Properties predicted by machine learning for known or invented materials:

Q: What does ML-r2SCAN give for Ca2Ni2Ge (space group C2/c)?
A: The ΔEf is -0.4 eV atom⁻¹.

Q: What does ML-r2SCAN give for Cr13Sn2 (space group C2/m)?
A: The ΔEf is 0.1 eV atom⁻¹.

Q: What does ML-r2SCAN give for Ta2FeW3N6 (space group P4/mmm)?
A: The ΔEf is -0.6 eV atom⁻¹.

Task: estimate the ML-r2SCAN result for ZnCrSnSe4 (space group Pbam).
Answer: ΔEf -0.6 eV atom⁻¹

Task: estimate the ML-r2SCAN+U result for MgNiSb2O7 (space group P-1).
Answer: ΔEf -1.9 eV atom⁻¹

Task: estimate the ML-r2SCAN+rVV10 result for Au3HSe2O8 (space group P-1).
Answer: ΔEf -0.4 eV atom⁻¹

Task: estimate the ML-r2SCAN+U result for TiMn4Fe2Si2O14 (space group Cc).
Answer: ΔEf -2.4 eV atom⁻¹

Task: estimate the ML-r2SCAN result for Ba3CaAu4 (space group Im-3m).
Answer: ΔEf -0.7 eV atom⁻¹

Q: What does ML-r2SCAN+rVV10 give for ScSbTe (space group I4/mmm)?
A: The ΔEf is -1.0 eV atom⁻¹.

Q: What does ML-r2SCAN+rVV10 give for K2Rb2AgCl6 (space group I-4)?
A: The ΔEf is -1.8 eV atom⁻¹.

Q: What does ML-r2SCAN+rVV10 give for MgBiSi (space group P4/nmm)?
A: The ΔEf is 0.0 eV atom⁻¹.

Q: What does ML-HSE06 give for BeMnAlBTe6 (space group C2)?
A: The ΔEf is -0.3 eV atom⁻¹.